Crystal; Space group; Case; Theory; Result
ZrSc7O4; R3m; -; ML-DFT (r2SCAN); electrical resistivity at 300 K 124 μΩ·cm
Mn₁₅HfO₄₈Br₁₆; Pm, no. 6; -; ML-HSE06+D3; predicted band gap 0.89 eV
Zr₄NiTeAs₃Pd₃; P4̄m2, no. 115; (104) surface; ML-RPBE; DFT (RPBE) adsorption energy for O* -1.34 eV
Ti₃Ga₇Cu₆As₅Se₁₂; P1, no. 1; -; ML-r2SCAN+rVV10; formation energy from the elements -0.59 eV per atom